non-crystalline As6Ga29S65 / ML-r²SCAN+D3 (remark: a learned potential made the glass) / formation energy -0.48 eV/atom
non-crystalline SiAlYOxNy (Si:Al:Y = 72:25:3, O:N = 94:6) / ML-r2SCAN meta-GGA (remark: a learned potential made the glass) / formation energy -2.84 eV/atom
amorphous Si45Al39Ta16 oxide / ML-r2SCAN meta-GGA (remark: a learned potential made the glass) / formation energy -2.97 eV/atom
non-crystalline Ge23S19Sb16Se42 / ML-r²SCAN+D3 (remark: a learned potential made the glass) / formation energy -0.20 eV/atom
non-crystalline Al0.58Ta0.42O1.92 / ML-r2SCAN meta-GGA (remark: a learned potential made the glass) / formation energy -3.03 eV/atom
non-crystalline SiMgOxNy (Si:Mg = 92:8, O:N = 64:36) / ML-r2SCAN meta-GGA (remark: a learned potential made the glass) / formation energy -2.14 eV/atom
amorphous As76La24 oxide / ML-r2SCAN meta-GGA (remark: a learned potential made the glass) / formation energy -2.25 eV/atom
a-SiLaAlOx (Si:La:Al = 50:39:11) / ML-r2SCAN meta-GGA (remark: a learned potential made the glass) / formation energy -3.30 eV/atom
amorphous Si69La21Al10 oxide / ML-r2SCAN meta-GGA (remark: a learned potential made the glass) / formation energy -3.11 eV/atom
non-crystalline Ge11S22Se35Te32 / ML-r²SCAN+D3 (remark: a learned potential made the glass) / formation energy -0.03 eV/atom
non-crystalline SiLaSrOxNy (Si:La:Sr = 38:31:31, O:N = 93:7) / ML-r2SCAN meta-GGA (remark: a learned potential made the glass) / formation energy -3.19 eV/atom
non-crystalline As18Ga18Ge12Se52 / ML-r²SCAN+D3 (remark: a learned potential made the glass) / formation energy -0.29 eV/atom